Values estimated by a neural network

ML-r2SCAN run on Sc3RhPtGa3Ge (P-6) finished: C11 = 195 GPa
ML-r2SCAN run on ordered Hf0.5Zr2.5Zn2 (P4/mmm) finished: C11 = 145 GPa
ML-r2SCAN run on Pr2Cu2O5 (Pbam) finished: C11 = 219 GPa
ML-r2SCAN run on Ni-Al compound NiAl10 (Fd-3m) finished: C11 = 159 GPa